Cd4ZnS5 (R3m), V on Cd's site, in the growth that favours it most by ML-r²SCAN with HSE06 band edges (remark: further charges may be stable) => formation energy with Fermi level in mid gap 0.65 eV
CaHf2O8W(110) (No. 65) by ML-r2SCAN meta-GGA => ionization potential 7.15 eV
C7Y4 (No. 14), interstitial hydrogen by ML-r²SCAN with HSE06 band edges (remark: further charges may be stable) => transition level above valence band (+1/0) 0.79 eV
hexagonal Mg(0001)/anti-K2NiF4-type Ca4Bi2O(001) contact by ML-r²SCAN+rVV10 with HSE06 band edges (remark: this method failed a lab check) => electron barrier 0.54 eV
Ga16Ru7Sc6(221) (No. 225) by ML-GGA-PBEsol => surface energy 1.62 J/m²
Mn4PtAl2B4O12 (I-42m) by ML-r²SCAN+U (remark: without LO-TO splitting) => top optical phonon 1287 cm⁻¹
glassy W18.3Zn8.3P2.9O70.5 by ML-r2SCAN meta-GGA (remark: a learned potential made the glass) => static dielectric constant 9.6
Mg4TeO3 (P-43m), neutral Mg vacancy, Mg-rich by ML-r²SCAN+rVV10 => defect formation energy 4.54 eV